Calculated results with some random noise added

Q: What does approximate HSE06 give for the C_O-Li_i complex in monoclinic HfO2 (remark: C_O–Li_i(+5) may not be converged)?
A: The binding energy (positive if they attract) (C_O(+4) + Li_i(+1) → C_O–Li_i(+5)) is -0.43 eV.

Task: estimate the approximate HSE06 result for substitutional C on the Ga site as a nearest neighbour of Sc at a site normally held by Ga in wurtzite GaN (P63mc).
Answer: neutral-state association energy -0.09 eV

Task: estimate the approximate HSE06 result for lithium on the aluminum site paired with substitutional magnesium on the aluminum sublattice in wurtzite AlN.
Answer: binding energy for Li_Al(0) + Mg_Al(-1) → Li_Al–Mg_Al(-1) 0.6 eV

Q: What does approximate HSE06 give for La on the Zr sublattice in the first coordination shell of a single Ga atom replacing Hf in Hf0.5Zr0.5O2 in hafnia's polar orthorhombic form, with Hf and Zr in alternate (001) planes (remark: the host may rearrange around Ga_Hf–La_Zr(0))?
A: The binding energy of the 0 complex is 1.58 eV.

Task: estimate the approximate HSE06 result for the nearest-neighbour configuration of a vacancy on the C sublattice and P occupying one C site in diamond (C).
Answer: pair binding energy at total charge 0 5.72 eV

Task: estimate the approximate HSE06 result for Ge replacing a Si atom next to S in place of one Si atom in diamond cubic Si.
Answer: energy lowering upon pairing, Ge_Si(0) + S_Si(+2) → Ge_Si–S_Si(+2) 0.07 eV

Task: estimate the approximate HSE06 result for a complex of a single F atom replacing O and Ca on the Zr sublattice at nearest-neighbour separation in monoclinic ZrO2.
Answer: binding energy of the -1 complex 1.45 eV

Q: What does approximate HSE06 give for Mg on the Al sublattice next to a single Hf atom replacing Al in θ-Al2O3 (C2/m)?
A: The binding energy at E_F = the conduction band's bottom is -0.06 eV.

Q: What does approximate HSE06 give for a vacancy of Si next to interstitial H in low quartz (SiO2)?
A: The energy released by the reaction v_Si(0) + H_i(+1) → v_Si–H_i(+1) is 1.79 eV.